# Output of a DFT surrogate for known or invented materials

Within ML-r²SCAN, MnIn$_{31}$O$_{32}$ (space group No. 107) (remark: without LO-TO splitting) is found to have a maximum zone-center phonon frequency (no LO-TO splitting) of 586 1/cm.

Mg$_{2}$CdSb$_{2}$ (space group No. 137) was studied in ML-r2SCAN+rVV10 (remark: without LO-TO splitting), where its maximum zone-center phonon frequency (no LO-TO splitting) equals 263 1/cm.

Within ML-r²SCAN, Sr3TiGeO7 (space group Cc) (remark: without LO-TO splitting) is found to have a maximum zone-center phonon frequency (no LO-TO splitting) of 829 1/cm.

Within ML-r²SCAN, La2ScAlS6 (space group P21/c) (remark: without LO-TO splitting) is found to have a maximum zone-center phonon frequency (no LO-TO splitting) of 384 1/cm.

La$_{3}$BiS$_{6}$ (space group No. 31) was studied in ML-HSEsol (remark: without LO-TO splitting), where its maximum zone-center phonon frequency (no LO-TO splitting) equals 317 1/cm.

ordered Mg$_{0.9375}$Zn$_{0.0625}$S (space group No. 147) was studied in ML-r2SCAN+rVV10 (remark: without LO-TO splitting), where its maximum zone-center phonon frequency (no LO-TO splitting) equals 383 1/cm.

SrCaCuF6 (space group R3) was studied in ML-HSE (remark: without LO-TO splitting), where its maximum zone-center phonon frequency (no LO-TO splitting) equals 494 1/cm.

Within ML-HSE, Cu$_{2}$CdSiSe$_{3}$S (space group No. 8) (remark: without LO-TO splitting) is found to have a maximum zone-center phonon frequency (no LO-TO splitting) of 476 1/cm.